Estimates, from a fitted model

Columns: ML-estimated bulk modulus [gigapascals]; ML-estimated thermal conductivity [W/(cm K)]
Ta2InC, 210 0.304
ClISn, 22 0.0067
CoSScZr, 120 0.081
Rb2B8O13, 34 0.0353
EuGeN3, 130 0.097
Ta0.3W0.7B, 340 0.406
Dy2RhSi (No. 216), 100 0.0460
CaMg4Si2As6, 56 0.0217
Ca0.0005Zn0.96Cu0.03Pb0.0095CO3, 130 0.0337
CHg2MoO6, 56 0.0169
GaO7RbV2, 49 0.0186
Sr4Zn7Cu2 (P21/c), 40 0.276
CrReS4, 59 0.136
As2Hg3, 43 0.0228
ordered Zn2Sn0.5Ge0.5, 62 0.243
CsBiO2, 24 0.0110